ML-r2SCAN predicts that intermetallic YAu2Ir2Sn2 [R-3m] has a position of the lowest plasmon resonance of 13.5 eV.

ML-r2SCAN+U shifted to the HSE06 gap predicts that Co2GdO6Sb [C2/m] has a direct optical absorption coefficient α at λ = 589 nm of 0.0 per μm.